{"formula": "amorphous NiAlB alloy (atomic ratio Ni:Al:B = 88:8:4)", "xc": "ML-r²SCAN", "remark": "a learned potential made the glass", "mean coordination number (MCN)": 12.2}
{"formula": "amorphous Ge9Te91", "xc": "ML-r2SCAN+rVV10", "remark": "a learned potential made the glass", "mean coordination number (MCN)": 2.4}
{"formula": "amorphous W75Nb18Co7", "xc": "ML-r²SCAN", "remark": "a learned potential made the glass", "mean coordination number (MCN)": 12.8}
{"formula": "a-GeTeSe (atomic ratio Ge:Te:Se = 48:30:22)", "xc": "ML-r2SCAN+rVV10", "remark": "a learned potential made the glass", "mean coordination number (MCN)": 3.0}
{"formula": "amorphous Ni64B20Zr7Mo9", "xc": "ML-r²SCAN", "remark": "a learned potential made the glass", "mean coordination number (MCN)": 11.8}
{"formula": "amorphous Ge46In16Te38", "xc": "ML-r2SCAN+rVV10", "remark": "a learned potential made the glass", "mean coordination number (MCN)": 3.4}
{"formula": "amorphous Co27B26Fe47", "xc": "ML-r²SCAN", "remark": "a learned potential made the glass", "mean coordination number (MCN)": 12.1}
{"formula": "a-B₃Te (ρ = 2.174 g/cm³)", "xc": "ML-r2SCAN+rVV10", "remark": "a learned potential made the glass; the potential biases the coordination", "mean coordination number (MCN)": 4.6}
{"formula": "amorphous Ni75H25 at 1.967 g/cm³", "xc": "ML-r2SCAN+rVV10", "remark": "a learned potential made the glass; the potential biases the coordination", "mean coordination number (MCN)": 9.0}
{"formula": "a-CoNbSiP (atomic ratio Co:Nb:Si:P = 24:17:23:36)", "xc": "ML-r²SCAN", "remark": "a learned potential made the glass", "mean coordination number (MCN)": 9.1}
{"formula": "a-HfPN (atomic ratio Hf:P:N = 34:64:2, ρ = 1.439 g/cm³)", "xc": "ML-r2SCAN+rVV10", "remark": "a learned potential made the glass; the potential biases the coordination", "mean coordination number (MCN)": 5.0}
{"formula": "amorphous Ge33Sb35Se32", "xc": "ML-r2SCAN+rVV10", "remark": "a learned potential made the glass", "mean coordination number (MCN)": 3.1}